Surrogate-model predictions for real and hypothetical materials (not simulated directly).

Q: What does ML-r2SCAN+rVV10 give for a neutral Ru vacancy in SrRu2Fe2 [I4/mmm] (Ru-rich)?
A: The ΔEf is 1.28 eV.

Task: estimate the ML-r2SCAN result for a neutral missing N atom in ZrWN₂ [C2/m] (N-rich chemical potentials).
Answer: ΔEf 2.21 eV

Q: What does ML-r2SCAN give for a neutral missing Sr atom in SrFe₂As₂ [I4/mmm] (Sr-rich chemical potentials)?
A: The ΔEf is 3.08 eV.

Task: estimate the ML-r2SCAN result for a neutral missing Zn atom in IrPtZn₅ [P4/mmm] (Zn-rich chemical potentials).
Answer: ΔEf 1.06 eV

Q: What does ML-r2SCAN give for a neutral C vacancy in Hf3Al4C6 [R-3m] (C-rich)?
A: The ΔEf is 0.20 eV.

Q: What does ML-r2SCAN give for a neutral missing C atom in V₅C₂ [C2/c] (C-rich chemical potentials)?
A: The ΔEf is 2.70 eV.

Task: estimate the ML-HSE06 result for a neutral missing Se atom in Ag₂MgSe₂ [C2/c] (Se-rich chemical potentials).
Answer: ΔEf 2.21 eV

Q: What does ML-r2SCAN give for a neutral missing Rb atom in CsRbUF₆ [C2/m] (Rb-rich chemical potentials)?
A: The ΔEf is 3.75 eV.